Estimates from a network trained on simulations (not first-principles results):

Fe₂CoRuP₂ in #166
functional: ML-r²SCAN
plasma frequency: 2.9 eV